Calculated results with some random noise added

According to approximate HSE06 hybrid DFT, the Mg–Mg complex (Mg$_{Hf}$–Mg$_{Hf}$) in ferroelectric orthorhombic HfO$_2$ (remark: the host may rearrange around Mg_Hf–Mg_Hf(0); the host may rearrange around Mg_Hf(0)) has a binding energy (positive if they attract) (Mg_Hf(0) + Mg_Hf(0) → Mg_Hf–Mg_Hf(0)) of 1.26 eV.